crystal; symmetry; method; energy of the next conduction band above the lowest one [eV]
Ca₂Y₂GeO₇; No. 12; ML-r²SCAN; 0.91
C₉H₈O₄Bi; No. 2; ML-r2SCAN+rVV10; 0.19
W₃Al₂Hf₃Ba₃N₁₄; No. 4; ML-r²SCAN; 0.08
Ru₂K₄OCl₁₀; No. 139; ML-r2SCAN+rVV10; 0.04
Cs2NaRh3F12; R-3m; ML-r²SCAN; 0.05
In₂NaMgBr₆; No. 146; ML-r2SCAN+rVV10; 2.11
Sr2HoAgSe4; P2/m; ML-r2SCAN+rVV10; 0.84
Rb2UF8; Imm2; ML-r²SCAN; 0.02
Si₅H₅N₃OS; No. 14; ML-r2SCAN+rVV10; 0.03
HgBiNaO₄; No. 74; ML-r²SCAN; 1.62
ordered Ti₀.₅Zr₀.₅SiO₄; No. 119; ML-r²SCAN; 0.14
ZrMgSr₂S₅; No. 36; ML-r²SCAN; 0.15